Machine-learning estimates, not calculations

ML-r2SCAN+rVV10 predicts that Fm-3m NaCl(110) on P4/nmm CaHCl(001) has a work of separation of 0.3 J/m².
ML-r2SCAN+rVV10 predicts that iron palladium (101) grown on YGa2 (11-20) has a work of separation of 2.99 J/m².
ML-r2SCAN+rVV10 predicts that sodium yttrium sulfide (10-14) grown on copper niobium sulfide (100) has a work of separation of 0.95 J/m².
ML-r2SCAN+rVV10 gives red lead (100) grown on cesium hexachloroplatinate (110) a work of separation of 0.33 J/m².
ML-r2SCAN+rVV10 gives the dititanium nitride (101)/nickel monoaluminide (110) interface (remark: this method has passed no lab check, and failed one on pairs that react) a work of separation of 2.76 J/m².
ML-r2SCAN+rVV10 gives thulium (10-10) grown on LaCu2 (0001) a work of separation of 2.89 J/m².
ML-r2SCAN+rVV10 predicts that zirconium monotelluride (11-20) grown on titanium disilicide (010) [Fddd] has a work of separation of 1.94 J/m².
ML-r2SCAN+rVV10 gives silver (111) grown on Mo3Ga (110) a work of separation of 2.88 J/m².
ML-r2SCAN+rVV10 gives ErMg (111) grown on copper (100) a work of separation of 2.78 J/m².
ML-r2SCAN+rVV10 predicts that ruthenium monosilicide (100) grown on aluminum phosphide (100) has a work of separation of 2.68 J/m².
ML-r2SCAN+rVV10 predicts that praseodymium oxytelluride (103) grown on lithium zinc phosphide (110) has a work of separation of 0.85 J/m².
ML-r2SCAN+rVV10 predicts that hafnium tritelluride (001) grown on SrNbO3 (010) has a work of separation of 1.43 J/m².